Calculated results with some random noise added

Formula, Space group, Case, Method, Result
α-Al2O3, -, C_Al-La_Al, approximate HSE06, transition level above valence band (-1/-2) 5.85 eV
beta-SiC, -, B_Si-B_Si, approximate HSE06, binding energy (positive if they attract) (B_Si(-1) + B_Si(-1) → B_Si–B_Si(-2)) -0.59 eV
HfZrO4, "Pc, No. 7", "Ta_Hf-Y_Zr, alloy in an ordered configuration", approximate HSE06, transition level above valence band (+1/0) 1.01 eV
β-Ga2O3, "C2/m, No. 12", Ti_Ga-Zn_Ga, approximate HSE06, transition level above valence band (+2/+1) 0.07 eV